Neural-network predictions for real and hypothetical materials (not first-principles results).

a-Y2O3-Al2O3 (molar ratio 96:4) was studied in ML-r²SCAN+rVV10 (remark: a learned potential made the glass), where its energy of formation from the elements equals -3.77 eV per atom.
Within ML-r²SCAN+rVV10, a-B35H39N26 (2.009 g/cc) (remark: a learned potential made the glass) is found to have an energy of formation from the elements of -0.48 eV per atom.